Estimates, from a fitted model

Each compound, then its ML-estimated elastic stiffness c_12 [GPa]
MnAl3Bi3Cl20 | 8
CrMoGaSO9 | 33
AgSrF3 | 47
K3HoNbF11 | 21
Rh0.83Ir1.17 (Pm-3m) | 220
Cu2GaMn | 100
MgV2GeO4 | 120
Pt0.3Rh0.7 | 210